crystalline ZrN/a-ZrO2 interface by ML-r2SCAN (remark: a learned potential made the glass; this method failed a lab check) => effective work function 3.41 eV
Ba3Mg/a-HfO2 interface by ML-r2SCAN (remark: a learned potential made the glass; this method failed a lab check) => effective work function 3.24 eV
crystalline Mo3Ti/a-HfO2 interface by ML-r2SCAN (remark: a learned potential made the glass; this method failed a lab check) => effective work function 3.90 eV
crystalline Ti3WC4/a-HfSiO4 interface by ML-r2SCAN (remark: a learned potential made the glass; this method failed a lab check) => effective work function 4.45 eV
crystalline PtZrC2/a-HfO2 interface, with 4.5 O/nm² at the interface by ML-r2SCAN (remark: a learned potential made the glass; this method failed a lab check) => effective work function 3.98 eV
CrTi/a-HfO2 interface by ML-r2SCAN (remark: a learned potential made the glass; this method failed a lab check) => effective work function 3.60 eV
Tl/a-HfSiO4 interface by ML-r2SCAN (remark: a learned potential made the glass; this method failed a lab check) => effective work function 3.98 eV
crystalline Mo3Ti on amorphous Al2O3 with 7 O/nm² between them by ML-r2SCAN (remark: a learned potential made the glass; this method failed a lab check) => effective work function 4.66 eV
Ru3Mn/a-HfO2 interface, with 4.5 O/nm² at the interface by ML-r2SCAN (remark: a learned potential made the glass; this method failed a lab check) => effective work function 4.79 eV
AlMo/a-SiO2 interface by ML-r2SCAN (remark: a learned potential made the glass; this method failed a lab check) => effective work function 3.97 eV
CuIr/a-Al2O3 interface by ML-r2SCAN (remark: a learned potential made the glass; this method failed a lab check) => effective work function 4.44 eV
largely disordered AgRe/a-HfO2 interface, with 2 O/nm² at the interface by ML-r2SCAN (remark: a learned potential made the glass; this method failed a lab check) => effective work function 4.52 eV
largely disordered Al3Os on amorphous ZrO2 with 2 O/nm² between them by ML-r2SCAN (remark: a learned potential made the glass; this method failed a lab check) => effective work function 3.62 eV
CoRh/a-SiO2 interface by ML-r2SCAN (remark: a learned potential made the glass; this method failed a lab check) => effective work function 4.57 eV
crystalline AlV/a-HfO2 interface, with 2 O/nm² at the interface by ML-r2SCAN (remark: a learned potential made the glass; this method failed a lab check) => effective work function 3.83 eV
In3Pt/a-Al2O3 interface, with 2 O/nm² at the interface by ML-r2SCAN (remark: a learned potential made the glass; this method failed a lab check) => effective work function 4.59 eV